Rough figures, taken from calculations and perturbed at random.

In the approximate HSE description of the Al–Al complex (Al(Sn)–Al(Sn)) in rutile tin dioxide (No. 136), the Eb (energy cost of separating the pair) for Al(Sn) (q = -1) + Al(Sn) (q = 0) -> (Al(Sn)-Al(Sn)) (q = -1) is about 0.4 eV.
Within approximate r²SCAN, the total energy with the impurity replacing Ge in the interior of Ge minus that with it at the main interface site for Cl as an interstitial at the interface of Ge on Si(110) (1.59×10¹⁴ per cm²) (remark: another sort of site lies lower) comes to -0.15 eV.
Evaluating the Eb (energy cost of separating the pair) for Fermi level at the host's own trapped hole's level for the F–Zr complex (F(O)–Zr(Hf)) in polar orthorhombic hafnium oxide (No. 29) with approximate HSE gives about -0.1 eV.
For Hf migration by the interstitial mechanism in GaN (P63mc, wurtzite, charge +4) (remark: In r2SCAN a form with the displaced host atom further from the guest, or the host further rearranged, lies up to 0.2 eV below the lowest compact form), we find the approximate r²SCAN 2D migration barrier in the (0 0 1) plane to be about 1.41 eV.
For Al₀.₂₅Ga₀.₇₅As on (001) GaAs with O substitution for As at the interface (at a coverage of 1.56 × 10¹⁴ atoms cm⁻²), we find the approximate HSE interfacial segregation energy relative to bulk GaAs to be about -0.53 eV.
In the approximate r²SCAN description of vacancy-mediated Cr diffusion on the Ni sublattice in nickel, the activation energy for diffusion is about 2.71 eV.
With approximate r²SCAN+rVV10 with HSE06 band edges, the VBO (Mo₀.₂₅W₀.₇₅Te₂ relative to SnS₂) for the 2D heterostructure SnS₂/W₀.₇₅Mo₀.₂₅Te₂ (remark: unreliable, as it has next to no gap; this method failed a lab check: barrier for holes) is about 2.6 eV.
The approximate r²SCAN result for the impurity energy at the interface relative to the Ge interior of interstitial lithium at the interface of germanium grown on (001)-oriented Si₀.₂₅Ge₀.₇₅ (at a coverage of 0.79 × 10¹⁴ atoms cm⁻²) (remark: the alloy is an ordered stand-in) is 0.06 eV.
For a system consisting of a (10-13) grain boundary in Ru with interstitial C at site 1, the approximate r²SCAN (VASP, on a learned potential's structure, mesh ang: 32) average segregation energy per defect is about -0.8 eV.
According to approximate HSE06 + spin-orbit coupling, the E_seg (bulk → site) for interstitial Se in the amorphous film of an a-Ti₀.₅₀(Si,Ge)0.50/Si₀.₅Ge₀.₅ contact (site 1, 1 Ti, 4 Ge and 4 Si neighbors, sample 3) equals -1.71 eV.
The short answer is that the approximate HSE Eb (energy cost of separating the pair) for neutral defects for the Si–Sn complex (Si(In)–Sn(In)) in cubic indium oxide is -0.2 eV.
Next is the vacancy–vacancy complex (Vac(Ge)–Vac(O)) in rutile germanium dioxide (No. 136) (remark: v_Ge–v_O can rearrange into a lower defect; v_Ge(0) can rearrange into a lower defect; the host may rearrange around v_Ge(0); v_Ge can rearrange into a lower defect), where approximate HSE puts the Eb (energy cost of separating the pair) for neutral defects at 4.77 eV.
If you need the Eb (energy cost of separating the pair) for neutral defects for the N–vacancy complex (N(C)–Vac(Si)) in β-silicon carbide (remark: v_Si can rearrange into a lower defect), approximate HSE gives about 3.1 eV.
The value we adopt for the approximate PBE0 double acceptor level (-/2-) above Ev of the N–Y complex (N(O)–Y(Zr)) in zircon (ZrSiO₄) is about 3.4 eV.
